Surrogate-model predictions

## Au (111)/Nb$_2$O$_5$ (110) interface
ML-r²SCAN+rVV10 results
remark: this method failed a lab check: a work of adhesion's change between two substrates
ideal work of separation: 0.68 J/m²

## B$_6$P (0001) (R-3m) with a ZrO$_2$ (111) (Fm-3m) overlayer
ML-r²SCAN+rVV10 results
ideal work of separation: 2.37 J/m²

## Fm-3m BaF2(110) on F-43m CuCl(110)
ML-r²SCAN+rVV10 results
ideal work of separation: 0.2 J/m²

## Pt$_3$Sn (111)/rutile-type GeO$_2$ (101) interface
ML-r²SCAN+rVV10 results
remark: this method failed a lab check: a work of adhesion's change between two substrates
ideal work of separation: 1.37 J/m²

## LaZn (100) (Pm-3m) with an YSi$_2$ (001) (I4$_1$/amd) overlayer
ML-r²SCAN+rVV10 results
ideal work of separation: 2.57 J/m²

## ZrS$_3$ (001) (P2$_1$/m) with a MgSb$_2$O$_6$ (001) (P4$_2$/mnm) overlayer
ML-r²SCAN+rVV10 results
ideal work of separation: 0.3 J/m²

## Th$_2$N$_2$Te (103) (I4/mmm) with a CuAu (110) (P4/mmm) overlayer
ML-r²SCAN+rVV10 results
remark: this method failed a lab check: work of separation
ideal work of separation: 1.54 J/m²

## Li$_2$AgSb (110) (F-43m) with a SnO$_2$ (100) (P4$_2$/mnm) overlayer
ML-r²SCAN+rVV10 results
ideal work of separation: 1.47 J/m²

## Ag (111)/TiSi-terminated Ti$_5$Si$_3$ (0001) interface
ML-r²SCAN+rVV10 results
remark: this method has passed no lab check, and failed one on pairs that react
ideal work of separation: 2.29 J/m²

## LaRhO$_3$ (110) (Pnma) with a La$_{10}$Si$_8$O$_3$ (10-10) (P6/mmm) overlayer
ML-r²SCAN+rVV10 results
remark: this method failed a lab check: work of separation
ideal work of separation: 3.34 J/m²

## Ag$_3$AsS$_4$ (110) (Pmn2$_1$) with a HgCdO$_2$ (11-1) (C2/m) overlayer
ML-r²SCAN+rVV10 results
ideal work of separation: 0.53 J/m²

## ThOS (001) (P4/nmm) with an YInO$_3$ (10-10) (P6$_3$cm) overlayer
ML-r²SCAN+rVV10 results
ideal work of separation: 0.78 J/m²

## Rb$_2$CaH$_4$ (001) (I4/mmm) with a Ta$_4$N$_5$ (100) (I4/m) overlayer
ML-r²SCAN+rVV10 results
remark: this method failed a lab check: work of separation
ideal work of separation: 0.97 J/m²

## K$_2$SnCl$_6$ (100) (Fm-3m) with a Si$_2$CN$_4$ (100) (Aea2) overlayer
ML-r²SCAN+rVV10 results
ideal work of separation: 0.41 J/m²

## YP (100) (Fm-3m) with a Mo$_2$B (211) (I4/mcm) overlayer
ML-r²SCAN+rVV10 results
ideal work of separation: 2.57 J/m²

## DyCl$_3$ (001) (Cmcm) with a HfSi$_2$ (021) (Cmcm) overlayer
ML-r²SCAN+rVV10 results
remark: this method failed a lab check: work of separation
ideal work of separation: 0.4 J/m²

## I4/mcm Mo5Si3(101) on P2/c InNbO4(010)
ML-r²SCAN+rVV10 results
remark: this method failed a lab check: work of separation
ideal work of separation: 2.08 J/m²

## CaI$_2$ (0001) (P-3m1) with a LaPb$_3$ (111) (Pm-3m) overlayer
ML-r²SCAN+rVV10 results
remark: this method failed a lab check: work of separation
ideal work of separation: 0.2 J/m²

## Sc$_2$Te$_3$ (001) (Fddd) with an In (001) (I4/mmm) overlayer
ML-r²SCAN+rVV10 results
remark: this method failed a lab check: work of separation
ideal work of separation: 0.54 J/m²

## PdCu$_3$ (100) (Pm-3m) with a Nb$_2$AlC (0001) (P6$_3$/mmc) overlayer
ML-r²SCAN+rVV10 results
ideal work of separation: 4.75 J/m²

## R-3m Ba2NF(01-12) on Cmme Pb2OClF(001)
ML-r²SCAN+rVV10 results
ideal work of separation: 0.47 J/m²

## HoTl (110) (Pm-3m) with a PtIn$_2$ (110) (Fm-3m) overlayer
ML-r²SCAN+rVV10 results
ideal work of separation: 2.07 J/m²

## R-3m Ge4As2Te7(0001) on P-3m1 ZrS2(0001)
ML-r²SCAN+rVV10 results
ideal work of separation: 0.28 J/m²

## AlN (11-20) (P6$_3$mc) with a Mo$_5$Ge$_3$ (101) (I4/mcm) overlayer
ML-r²SCAN+rVV10 results
remark: this method failed a lab check: work of separation
ideal work of separation: 2.38 J/m²